Surrogate-model predictions

Task: estimate the estimated r²SCAN+rVV10 result for Pm-3m ScRh3(111) on I4/mcm Mo5Si3(110).
Answer: work of interfacial separation 4.7 J m⁻²

Task: estimate the estimated r²SCAN+rVV10 result for the ZnSe(110) [F-43m]/La₂O₃(110) [Ia-3] interface.
Answer: work of interfacial separation 1.2 J m⁻²

Q: What does estimated r²SCAN+rVV10 give for the PtIn₂(111) [Fm-3m]/BaF₂(111) [Fm-3m] interface (remark: this method failed a lab check: work of separation)?
A: The work of interfacial separation is 0.7 J m⁻².

Q: What does estimated r²SCAN+rVV10 give for the Y-terminated aluminium diboride-type YB₂(0001)–Pd(111) interface (remark: this method has passed no lab check, and failed one on pairs that react)?
A: The work of separation (WoS) is 4.4 J m⁻².

Task: estimate the estimated r²SCAN+rVV10 result for the CaMoO₄(001) [I4₁/a]/HfO₂(100) [Pca2₁] interface.
Answer: work of interfacial separation 2.2 J m⁻²

Q: What does estimated r²SCAN+rVV10 give for the Zn₂SnO₄(010) [Imma] [spinel (110)]/CsGeI₃(11-20) [R3m] interface?
A: The work of interfacial separation is 0.5 J m⁻².

Q: What does estimated r²SCAN+rVV10 give for the Nb₃S₄(10-10) [P6₃/m]/ZrTe₂(0001) [P-3m1] interface?
A: The work of interfacial separation is 1 J m⁻².

Q: What does estimated r²SCAN+rVV10 give for the PbClF(001) [P4/nmm]/HgF₂(100) [Fm-3m] interface?
A: The work of interfacial separation is 0.8 J m⁻².

Q: What does estimated r²SCAN+rVV10 give for the LaMg(111) [Pm-3m]/Cr₃C₂(001) [Pnma] interface?
A: The work of interfacial separation is 2.6 J m⁻².

Q: What does estimated r²SCAN+rVV10 give for the YSi₂(101) [I4₁/amd]/Sm₂O₂Te(102) [I4/mmm] interface (remark: this method failed a lab check: work of separation)?
A: The work of interfacial separation is 1.3 J m⁻².

Task: estimate the estimated r²SCAN+rVV10 result for the HgCdTe₂(100) [P-4m2] [zincblende (110)]/KI(100) [Fm-3m] interface.
Answer: work of interfacial separation 0.2 J m⁻²

Q: What does estimated r²SCAN+rVV10 give for the CaMg₂N₂(10-11) [P-3m1]/BN(0001) [P6₃/mmc] interface?
A: The work of interfacial separation is 0.3 J m⁻².

Q: What does estimated r²SCAN+rVV10 give for the TiAl(101) [P4/mmm]/SrNb₄O₆(001) [P4/mmm] interface?
A: The work of interfacial separation is 1.7 J m⁻².

Task: estimate the estimated r²SCAN+rVV10 result for the Nb₃S₄(10-10) [P6₃/m]/Rb₂PtCl₆(110) [Fm-3m] interface (remark: this method failed a lab check: work of separation).
Answer: work of interfacial separation 1.2 J m⁻²

Q: What does estimated r²SCAN+rVV10 give for the Hf₃Si₂(110) [P4/mbm]/YOF(0001) [R-3m] interface (remark: this method failed a lab check: work of separation)?
A: The work of interfacial separation is 1.3 J m⁻².

Q: What does estimated r²SCAN+rVV10 give for the AgGaS₂(101) [I-42d]/AgBr(100) [Fm-3m] interface?
A: The work of interfacial separation is 0.6 J m⁻².

Task: estimate the estimated r²SCAN+rVV10 result for P6/mmm BaAg5(10-10) on P63mc MgTe(10-10) (remark: this method failed a lab check: work of separation).
Answer: work of interfacial separation 1 J m⁻²

Q: What does estimated r²SCAN+rVV10 give for the MgAu(110) [Pm-3m]/FeSi(100) [P2₁3] interface (remark: this method failed a lab check: work of separation)?
A: The work of interfacial separation is 2.5 J m⁻².

Q: What does estimated r²SCAN+rVV10 give for the TbMg(111) [Pm-3m]/K₂S(111) [Fm-3m] interface (remark: this method failed a lab check: work of separation)?
A: The work of interfacial separation is 0.9 J m⁻².

Task: estimate the estimated r²SCAN+rVV10 result for the BaTiO₃(11-20) [R3m]/AlGaAs₂(112) [P-4m2] [zincblende (110)] interface.
Answer: work of interfacial separation 1.4 J m⁻²

Task: estimate the estimated r²SCAN+rVV10 result for the MoSe₂(0001) [P6₃/mmc]/LiCoO₂(0001) [R-3m] interface.
Answer: work of interfacial separation 0.4 J m⁻²

Q: What does estimated r²SCAN+rVV10 give for the HfH₂(112) [I4/mmm]/Lu₂Ti₂O₇(100) [Fd-3m] interface (remark: this method failed a lab check: work of separation)?
A: The work of interfacial separation is 1.6 J m⁻².

Task: estimate the estimated r²SCAN+rVV10 result for the Nb₅Te₄(110) [I4/m]/Pt(100) [Fm-3m] interface.
Answer: work of interfacial separation 2.6 J m⁻²

Task: estimate the estimated r²SCAN+rVV10 result for P4/mcc NbTe4(110) on C2 Ni5Ge3(100).
Answer: work of interfacial separation 1.7 J m⁻²

Task: estimate the estimated r²SCAN+rVV10 result for the Ac₂O₃(0001) [P-3m1]/Rb₂PbCl₆(111) [Fm-3m] interface.
Answer: work of interfacial separation 2.3 J m⁻²

Task: estimate the estimated r²SCAN+rVV10 result for P6322 Ni3N(10-11) on Pnma IrGe(011).
Answer: work of interfacial separation 3.7 J m⁻²

Task: estimate the estimated r²SCAN+rVV10 result for the TiAl(001) [P4/mmm]/MgBr₂(0001) [P-3m1] interface (remark: this method failed a lab check: work of separation).
Answer: work of interfacial separation 0.3 J m⁻²

Q: What does estimated r²SCAN+rVV10 give for the Rb₂S(110) [Fm-3m]/Li₃N(10-10) [P6/mmm] interface?
A: The work of interfacial separation is 0.4 J m⁻².

Task: estimate the estimated r²SCAN+rVV10 result for the Ta₂C(0001) [P-3m1]/V(111) [Im-3m] interface.
Answer: work of interfacial separation 4.8 J m⁻²

Q: What does estimated r²SCAN+rVV10 give for the LaPd₃(110) [Pm-3m]/AuI(001) [P4₂/ncm] interface (remark: this method failed a lab check: work of separation)?
A: The work of interfacial separation is 1 J m⁻².

Task: estimate the estimated r²SCAN+rVV10 result for the ScB₂(10-11) [P6/mmm]/PtSi(100) [Pnma] interface.
Answer: work of interfacial separation 3.1 J m⁻²

Q: What does estimated r²SCAN+rVV10 give for I41/amd TiO2(112) on Pm-3m SrTiO3(110)?
A: The work of interfacial separation is 1.6 J m⁻².